crystal & space group & theory & modulus of elasticity in shear [GPa] \\
\hline
Cs2Hg2S3 & Amm2 & ML-r²SCAN & 6 \\